compound; space group; functional; remark; result
non-crystalline B-P-Na-O (cation ratio B:P:Na = 84:10:6); -; ML-r2SCAN; a learned potential made the glass; static dielectric constant 4.12
monoclinic C2GaSnTi4; Pm; ML-r2SCAN; -; estimated energy gap 0.00 eV
orthorhombic CsGaSeTe; I212121; ML-r2SCAN and r2SCAN+rVV10; -; optical dielectric constant 5.05
tetragonal Cu25Ga8Nb5 (130); I4/m; ML-RPBE; -; RPBE-calculated hydrogen adsorption energy ΔE_H* -0.60 eV
amorphous Hf55Si37Al8 oxide; -; ML-r2SCAN+rVV10; a learned potential made the glass; modulus of elasticity in tension 108 GPa
non-crystalline Ge-Ga-O (cation ratio Ge:Ga = 94:6); -; ML-r2SCAN+rVV10; a learned potential made the glass; modulus of elasticity in tension 43.5 GPa
monoclinic Co4Er5Si14; P21/c; ML-r2SCAN; -; Drude plasma energy ħΩ_p 1.95 eV
Cu3Au(111)/wolframite-type MgWO4(−111) interface; -; ML-r2SCAN+rVV10; this method failed a lab check; work of separation W_sep 0.68 J m-2
non-crystalline Hf22.6Al13.4Y5.8O26.8N31.4; -; ML-r2SCAN+rVV10; a learned potential made the glass; modulus of elasticity in tension 155 GPa
rhombohedral potassium tetrafluorozincate (10-10); R-3; ML-r2SCAN; -; ionization potential (IP) 6.15 eV
tetragonal AgPt4Zn3; I4/mmm; ML-r2SCAN; -; estimated energy gap 0.00 eV
monoclinic BrHgIO2Pb2; Cm; ML-r2SCAN+rVV10; -; effective mass (holes) 1.13 m_e
orthorhombic dinickel silicide (210); Pnma; ML-LDA; -; E_surf 2.10 J m-2
monoclinic CuO4RbV; C2/c; ML-r2SCAN; without LO-TO splitting; ω_max(Γ) 915 cm-1
rhombohedral magnesium nitride chloride (0001); R-3m; ML-r2SCAN+rVV10; -; ionization potential (IP) 5.88 eV
orthorhombic Au3KMg2 (010); Cmcm; ML-r2SCAN; -; work function φ 3.17 eV